Q: What does ML-DFT-r2SCAN give for a dilute As solute in zirconium (P6₃/mmc, #194)?
A: The dissolution energy from the elemental solute is -1.45 eV.

Q: What does ML-r2SCAN+rVV10 give for amorphous Si₁₆.₂Zr₁₁La₆.₂Hf₁O₆₅.₆ (remark: a learned potential made the glass)?
A: The energy of formation from the elements is -3.36 eV per atom.

Q: What does ML-r2SCAN with HSE06 band edges give for V₂AlC on Si(110) (remark: this method failed a lab check)?
A: The n-type SBH is 0.36 eV.

Q: What does ML-r2SCAN with HSE06 band edges give for Zr2Ni on AlGaN2(0001) (remark: this method failed a lab check)?
A: The n-type SBH is 0.89 eV.